Estimates from a network trained on simulations for known or invented materials:

We ran ML-r2SCAN+rVV10 on amorphous Ba–Ti–O (21 at.% Ba, 19.4 at.% Ti and 59.7 at.% O) (remark: a learned potential made the glass) and found that its formation energy is -3.34 eV/atom. We ran ML-r2SCAN+rVV10 on amorphous Si–Ti–Ca–O (20.4 at.% Si, 11.6 at.% Ti, 2 at.% Ca and 66 at.% O) (remark: a learned potential made the glass) and found that its formation energy is -3.09 eV/atom. We ran ML-r2SCAN+rVV10 on amorphous Zr50Cu33Ta17 oxide (remark: a learned potential made the glass) and found that its formation energy is -2.99 eV/atom. We ran ML-r2SCAN+rVV10 on amorphous Hf40Sr33W18Zr9 oxide (remark: a learned potential made the glass) and found that its formation energy is -3.30 eV/atom.